Approximate values: calculated results with some random noise added.

Turning to In on Hf's site next to Sr on Hf's site in monoclinic HfO2 (P21/c) (remark: the host may rearrange around In_Hf–Sr_Hf(-1)), the approximate DFT-HSE06 metastable Ec − ε(-2/-1) amounts to 4.3 eV.
With approximate DFT-HSE06, the metastable Ec − ε(-2/-1) for Al on Hf's site next to Al on Hf's site in monoclinic HfO2 (P21/c) is 4.32 eV.
We consider a pair made of H at an interstitial site and Si substituting for Ga in zinc-blende gallium(III) phosphide (#216), for which the approximate DFT-HSE06 metastable Ec − ε(+1/+2) is about 1.5 eV.
Based on approximate DFT-HSE06, the metastable donor ionization energy (0/+1) for a pair made of O at an interstitial site and P substituting for Ge in zinc-blende Si0.5Ge0.5 (#216, ordered alloy) is estimated at about 0.0 eV.
